Properties predicted by machine learning for known or invented materials (not first-principles results):

Q: What does ML-r2SCAN with HSE06 band edges give for TiNi2Ga on diamond(001) (remark: this method failed a lab check)?
A: The Schottky barrier height for electrons is 4.06 eV.

Q: What does ML-r2SCAN+U+rVV10 and HSE06 give for CrH₇N₂O₅Te [P2₁]?
A: The static relative permittivity is 7.2.

Q: What does ML-DFT (r2SCAN) give for amorphous hafnium silicon barium oxide (Hf₀.₄₂Si₀.₃₁Ba₀.₂₇O₁.₇₃) (remark: a learned potential made the glass)?
A: The dielectric constant κ (static) is 12.0.

Q: What does ML-r2SCAN+rVV10 give for monolayer SnO on ZrN(100)?
A: The unrelaxed work of separation W_sep is 0.93 J/m2.

Task: estimate the ML-DFT (r2SCAN) result for Mg4TeS3 [R-3m].
Answer: incompressibility 71 GPa

Q: What does an ML model of an optimally tuned hybrid with spin-orbit coupling give for As₃F₁₀Na₅O₁₀Ta₂ [I4/m]?
A: The predicted band gap E_g is 8.14 eV.

Task: estimate the ML-r2SCAN+rVV10 result for BeSr₂Te₃ [Pmmn].
Answer: incompressibility 36.2 GPa

Task: estimate the ML-r2SCAN with HSE06 band edges result for ScIn₃ on top of O-terminated diamond(100) (remark: this method failed a lab check).
Answer: Schottky barrier height for electrons 3.54 eV

Q: What does ML-HSE06 with spin–orbit coupling give for an In₀.₂₅Al₀.₇₅As₀.₆₂₅Sb₀.₃₇₅/AlAs₁₋ₓPₓ (x = 0.4375) heterostructure grown on GaAs(001) (remark: this method failed a lab check)?
A: The valence band offset ΔE_v (positive if lower in AlAs₀.₅₆₂₅P₀.₄₃₇₅) is 1.08 eV.

Task: estimate the ML-DFT (r2SCAN) result for a (01-12) slab of CuMgMo₂N₃ [P-3m1].
Answer: work function φ 3.88 eV

Task: estimate the ML-r2SCAN+rVV10 with HSE06 band edges result for the SrZnF₄(001)/La₂SiO₅(100) heterojunction.
Answer: valence band offset ΔE_v (positive if lower in La₂SiO₅) -2.60 eV

Task: estimate the ML-r2SCAN+rVV10 result for LaZn(110)/TiTe₂(0001) (remark: this method failed a lab check).
Answer: W_sep 1.46 J/m2

Q: What does ML-DFT (r2SCAN) give for a (20-21) slab of C₄Sc₂Ta₃ [P3]?
A: The H adsorption energy (r2SCAN) is -1.17 eV.

Task: estimate the ML model of the study of adsorption in HSE06 (starting from r2SCAN's structures) result for a (111) slab of BePPd [F-43m].
Answer: chlorine adsorption energy calculated with the HSE06 hybrid functional -0.98 eV

Q: What does ML-DFT (r2SCAN) give for Tm3Mg3H2Au4 [P21] (remark: 4f levels left out)?
A: The predicted band gap E_g is 0.00 eV.

Q: What does ML-DFT (r2SCAN) give for AlPt₃Y₄ [Pmm2]?
A: The intraband plasma frequency is 3.42 eV.

Task: estimate the ML-r2SCAN+rVV10 with HSE06 band edges result for Zr(0001)/1L ZrS₂ (remark: this method failed a lab check).
Answer: Schottky barrier height for electrons 0.56 eV

Task: estimate the ML-DFT (r2SCAN) result for TiC7N16 [P1].
Answer: shear modulus 7.4 GPa

Q: What does an ML model of the study of adsorption in HSE06+D4 (starting from r2SCAN's structures) give for a (212) slab of lanthanum gallate [Pnma]?
A: The E_ads(H) from HSE06+D4 is 0.35 eV.

Task: estimate the ML-DFT (r2SCAN) result for the W₃Sn–HfO₂ interface (remark: a learned potential made the glass; this method failed a lab check).
Answer: EWF 4.24 eV

Task: estimate the ML-hybrid DFT (HSE06) result for amorphous As20Se55Te25 (remark: a learned potential made the glass).
Answer: predicted band gap E_g excluding band-tail states 1.71 eV

Task: estimate the ML-DFT (r2SCAN) result for Al₂Sr₆Y [C2/m].
Answer: E_f -0.07 eV atom⁻¹

Task: estimate the ML-r2SCAN+rVV10 with HSE06 band edges result for P63/mmc Ti2AlN(10-10) on F-43m ZnS(110) (remark: this method failed a lab check).
Answer: Schottky barrier height for electrons 0.95 eV

Q: What does ML-DFT (r2SCAN) give for lithium oxide [P-62m]?
A: The static relative permittivity is 9.8.

Task: estimate the ML-DFT (r2SCAN) result for ClF₅K₂Te [P2₁/c].
Answer: shear modulus 8.2 GPa

Task: estimate the ML-DFT-PBEsol result for Ni21SnB20 [Pm-3m].
Answer: shear modulus 89 GPa

Task: estimate the ML-r2SCAN+rVV10 result for PTe₂Y₄Zn [P2/m].
Answer: E_f -1.35 eV atom⁻¹

Task: estimate the ML-r2SCAN+rVV10 result for Bi(01-12)/LaH₂(110) (remark: this method failed a lab check).
Answer: W_sep 1.24 J/m2

Q: What does ML-r2SCAN with HSE06 band edges give for Ag₃In on top of AlGaN₂(000-1) (remark: this method failed a lab check)?
A: The Schottky barrier height for electrons is 3.03 eV.

Task: estimate the ML-DFT (r2SCAN) result for As₄Sr₃ [Fdd2].
Answer: direction-averaged phonon thermal conductivity of the isotopically pure crystal at 300 K from the Boltzmann transport equation with r2SCAN 1.71 W/(m·K)

Q: What does ML-r2SCAN+rVV10 give for a Ga(010) coating on ReB₂(11−20) (remark: this method failed a lab check)?
A: The W_sep is 3.27 J/m2.

Q: What does ML-DFT (r2SCAN) give for a neutral vacant titanium site (VTi) in CTi₂Zr [I4/mmm] (Ti-rich conditions)?
A: The E_form is 3.36 eV.